According to ML-r2SCAN meta-GGA, a (10-10)-oriented surface of hexagonal AgBiO2 (#194) (from the bulk band edges) has an ionisation energy of 4.94 eV.
At the ML-r²SCAN+rVV10 level, the (10-10) surface of Pb6O4(ClO3)(NO3) (R-3c) (from the bulk band edges) shows an ionisation energy of 5.85 eV.